Approximate values from a learned model for materials that may not exist (not calculations).

| Crystal | Symmetry | Case | Functional | Remark | Result |
|---|---|---|---|---|---|
| calcium copper fluoride CaCuF5 | P2_1/c | - | ML-r²SCAN | - | modulus of elasticity in shear 25.2 GPa |
| Ra4OF6 | P42/nmc | - | ML-r²SCAN | - | static dielectric constant κ 8.4 |
| AsRb3S3Te | Pnma | (011) facet | ML-r²SCAN | - | IP 4.71 eV |
| Bi2OS2 (001) [P4/nmm] on CaO (100) [Fm-3m] | - | - | ML-r2SCAN+rVV10 | this method failed a lab check | work of separation 0.47 J m⁻² |
| glassy B2O3–ZnO (72.4 mol% B2O3, 27.6 mol% ZnO) | - | - | ML-r2SCAN+rVV10 | a learned potential made the glass | mass density (ρ) 2.43 g/cm3 |
| lanthanum cobalt arsenide LaCo2As2 | I4/mmm | - | ML-GGA-PBEsol | - | ρ(300 K) 34.5 μΩ·cm |
| PdPt2Sn | P2/c | - | ML-r²SCAN | - | ρ(300 K) 16.0 μΩ·cm |
| MgAgAs-type AuSnTm | - | (110) facet | ML-r²SCAN | - | work function 3.96 eV |
| a-Al2O3 covered by crystalline Ti3YN4, interfacial oxygen 7 nm⁻² | - | - | ML-r²SCAN | a learned potential made the glass | W_sep (unrelaxed) 4.02 J m⁻² |
| Pnnm RuSb2(010) on Pm-3m SrTiO3(100) | - | - | ML-r2SCAN+rVV10 | this method failed a lab check | work of separation 0.45 J m⁻² |
| B6Ba2O12Sr | R-3c | (0001) facet, from the bulk band edges | ML-HSE06 | - | IP 6.43 eV |
| Sr2Ag2MoO6 | P-1 | - | ML-r²SCAN | - | valence-band hole effective mass 2.17 m_e |